Rough figures, taken from calculations and perturbed at random

argutite (GeO<sub>2</sub>), nearest-neighbor N<sub>O</sub>–N<sub>O</sub> pair | approximate DFT-HSE06 | (0/-) charge transition level above the VBM 2.11 eV
rutile SnO2 in P42/mnm, Ga on Sn's site | approximate DFT-HSE06 | (+/0) charge transition level above the VBM 0.45 eV
wurtzite AlN in P63mc, Zr on Al's site next to a vacancy of N | approximate DFT-HSE06 | (3+/2+) charge transition level above the VBM 0.59 eV
Cu<sub>2</sub>O in #224, interstitial Be (Be<sub>i</sub>) diffusion, cuprite, charge state +2 | approximate DFT-HSE06 (remark: In r2SCAN a form with the displaced host atom further from the guest, or the host further rearranged, lies up to 0.1 eV below the lowest compact form; The lowest form's or the saddle's largest moves, in the smaller cell and then in HSE06, add up to over 0.8 Å, so HSE06's value is less sure) | migration barrier for 3D diffusion 0.48 eV
HfSiO<sub>4</sub> in #141, interstitial P (P<sub>i</sub>) diffusion, zircon-type, charge state -1 | approximate DFT-r2SCAN | migration barrier along [0 0 1] 1.21 eV
wurtzite GaN in P63mc, C on Ga's site next to F on N's site | approximate DFT-HSE06 | binding energy of the complex (isolated defects minus complex) for Fermi level at the conduction band minimum 1.63 eV
ZB GaAs, nearest-neighbor O<sub>As</sub>–Te<sub>As</sub> pair | approximate DFT-HSE06 (remark: the host may rearrange around O_As–Te_As(0); the host may rearrange around O_As(-1)) | binding energy of the complex (isolated defects minus complex) for O<sub>As</sub> (q = -1) + Te<sub>As</sub> (q = +1) -> (O<sub>As</sub>-Te<sub>As</sub>) (q = 0) 0.66 eV
monoclinic HfO<sub>2</sub> in #14, nearest-neighbor N<sub>i</sub>–N<sub>i</sub> pair | approximate DFT-HSE06 (remark: N_i–N_i(+6) may not be converged; N_i can rearrange into a lower defect) | binding energy of the complex (isolated defects minus complex) for N<sub>i</sub> (q = +3) + N<sub>i</sub> (q = +3) -> (N<sub>i</sub>-N<sub>i</sub>) (q = +6) -0.97 eV
α-Al<sub>2</sub>O<sub>3</sub>, nearest-neighbor Ga<sub>Al</sub>–Si<sub>Al</sub> pair | approximate DFT-HSE06 | binding energy of the complex (isolated defects minus complex) for Ga<sub>Al</sub> (q = 0) + Si<sub>Al</sub> (q = +1) -> (Ga<sub>Al</sub>-Si<sub>Al</sub>) (q = +1) -0.24 eV
W in Im-3m, H migration by the interstitial mechanism, bcc | approximate DFT-r2SCAN | migration barrier for 3D diffusion 0.03 eV
β-Ga<sub>2</sub>O<sub>3</sub> in #12, nearest-neighbor Ge<sub>Ga</sub>–N<sub>O</sub> pair | approximate DFT-HSE06 | (2+/+) charge transition level above the VBM 0.83 eV
TiSi<sub>2</sub> in #70, vacancy-assisted diffusion of substitutional Al on Ti sites, C54 | approximate DFT-r2SCAN | barrier to migration along the (0 0 1) plane 3.94 eV
h-BN in #194, nearest-neighbor Al<sub>B</sub>–C<sub>B</sub> pair | approximate DFT-HSE06 | (+/0) charge transition level above the VBM 3.47 eV
C in #227, nearest-neighbor Sn<sub>C</sub>–Sn<sub>C</sub> pair | approximate DFT-HSE06 (remark: Sn_C–Sn_C(0) may not be converged) | binding energy of the complex (isolated defects minus complex) for Sn<sub>C</sub> (q = 0) + Sn<sub>C</sub> (q = 0) -> (Sn<sub>C</sub>-Sn<sub>C</sub>) (q = 0) -4.24 eV
wurtzite BeO, nearest-neighbor V<sub>Be</sub>–V<sub>Be</sub> pair | approximate DFT-HSE06 (remark: v_Be–v_Be(-3) may not be converged; v_Be–v_Be(-4) may not be converged; v_Be–v_Be can rearrange into a lower defect) | (3-/4-) charge transition level above the VBM 4.27 eV
hexagonal La2O3 in P-3m1, interstitial H next to interstitial O | approximate DFT-HSE06 | binding energy of the complex (isolated defects minus complex) for H<sub>i</sub> (q = +1) + O<sub>i</sub> (q = +1) -> (H<sub>i</sub>-O<sub>i</sub>) (q = +2) -0.48 eV
molybdenite (MoS<sub>2</sub>) in #194, nearest-neighbor Nb<sub>Mo</sub>–P<sub>S</sub> pair | approximate DFT-HSE06 | (0/-) charge transition level above the VBM 0.43 eV
WSe2 in P63/mmc, P migration by the interstitial mechanism, bulk 2H, charge +1 | approximate DFT-r2SCAN (remark: r2SCAN's barrier changed by +0.12 eV from the smaller supercell to the larger, so it may not be converged in the cell's size; At the lowest form or the saddle a carrier is only weakly bound, and spreads over much of the supercell) | barrier to migration along the (0 0 1) plane 1.41 eV
3C-SiC in F-43m, B on C's site next to B on C's site | approximate DFT-HSE06 | (0/-) charge transition level above the VBM 1.1 eV
beta-Si<sub>3</sub>N<sub>4</sub>, nearest-neighbor C<sub>Si</sub>–Hf<sub>Si</sub> pair | approximate DFT-HSE06 | (2-/3-) charge transition level above the VBM 4.69 eV
baddeleyite (ZrO<sub>2</sub>), nearest-neighbor Al<sub>Zr</sub>–F<sub>i</sub> pair | approximate DFT-HSE06 (remark: Al_Zr–F_i can rearrange into a lower defect; F_i can rearrange into a lower defect) | binding energy of the complex (isolated defects minus complex) for Al<sub>Zr</sub> (q = -1) + F<sub>i</sub> (q = -1) -> (Al<sub>Zr</sub>-F<sub>i</sub>) (q = -2) 0.32 eV
Si<sub>2</sub>N<sub>2</sub>O in #36, nearest-neighbor F<sub>O</sub>–O<sub>N</sub> pair | approximate DFT-HSE06 | binding energy of the complex (isolated defects minus complex) for F<sub>O</sub> (q = -1) + O<sub>N</sub> (q = -1) -> (F<sub>O</sub>-O<sub>N</sub>) (q = -2) 0.68 eV
HfZrO<sub>4</sub> in #7, nearest-neighbor Sr<sub>Hf</sub>–Y<sub>Hf</sub> pair, long-range-ordered alloy | approximate DFT-HSE06 (remark: the host may rearrange around Sr_Hf–Y_Hf(+2); the host may rearrange around Sr_Hf(+2)) | binding energy of the complex (isolated defects minus complex) for Sr<sub>Hf</sub> (q = +2) + Y<sub>Hf</sub> (q = 0) -> (Sr<sub>Hf</sub>-Y<sub>Hf</sub>) (q = +2) 0.41 eV
α-quartz SiO<sub>2</sub>, nearest-neighbor Sn<sub>Si</sub>–K<sub>i</sub> pair | approximate DFT-HSE06 (remark: the host may rearrange around Sn_Si–K_i(-1); the host may rearrange around K_i(-1)) | binding energy of the complex (isolated defects minus complex) for Sn<sub>Si</sub> (q = 0) + K<sub>i</sub> (q = -1) -> (Sn<sub>Si</sub>-K<sub>i</sub>) (q = -1) 4.75 eV
Si in Fd-3m, Sb migration by the interstitial mechanism, diamond-cubic, charge +1 | approximate DFT-r2SCAN (remark: In r2SCAN a form with the displaced host atom further from the guest, or the host further rearranged, lies up to 0.3 eV below the lowest compact form) | migration barrier for 3D diffusion 1.33 eV
Ge in Fd-3m, K migration by the interstitial mechanism, diamond-cubic, charge +1 | approximate DFT-HSE06 | migration barrier for 3D diffusion 1.14 eV
cubic Y<sub>2</sub>O<sub>3</sub> in #206, point defect V<sub>Y</sub> | approximate DFT-HSE06 (remark: the host may rearrange around v_Y(+2); the host may rearrange around v_Y(+1); a lower state of v_Y(+2) may be missing) | (2+/+) charge transition level below the CBM 4.91 eV
MgO in #225, interstitial Ti (Ti<sub>i</sub>) diffusion, rock-salt, charge state +4 | approximate DFT-HSE06 (remark: In r2SCAN another form that isn't compact lies up to 0.3 eV below the one that the barrier counts from) | migration barrier for 3D diffusion 2.18 eV
YOF in #166, interstitial P (P<sub>i</sub>) diffusion, rhombohedral, charge state -1 | approximate DFT-r2SCAN | migration barrier for 3D diffusion 0.79 eV
InP in #216, vacancy-assisted diffusion of substitutional Zr on In sites, zinc-blende, charge state -2 | approximate DFT-r2SCAN | migration barrier for 3D diffusion 1.62 eV
CuAu-I ordered InGaAs<sub>2</sub> in #115, nearest-neighbor S<sub>As</sub>–V<sub>In</sub> pair, long-range-ordered alloy | approximate DFT-HSE06 (remark: v_In can rearrange into a lower defect) | binding energy of the complex (isolated defects minus complex) for S<sub>As</sub> (q = +1) + V<sub>In</sub> (q = -1) -> (S<sub>As</sub>-V<sub>In</sub>) (q = 0) 0.96 eV
zinc blende SiGe, nearest-neighbor C<sub>Si</sub>–V<sub>Si</sub> pair, long-range-ordered alloy | approximate DFT-HSE06 (remark: C_Si–v_Si can rearrange into a lower defect; C_Si(0) can rearrange into a lower defect) | binding energy of the complex (isolated defects minus complex) for Fermi level at the valence band maximum 0.56 eV